Estimated by a model fitted to DFT

orthorhombic IrGe(011) deposited on hexagonal WC(101̄0); estimated r2SCAN+rVV10; work of separation 2.76 J/m²
orthorhombic ZrGeTe₄(010) deposited on tetragonal CuInS₂(110); estimated r2SCAN+rVV10; work of separation 0.35 J/m²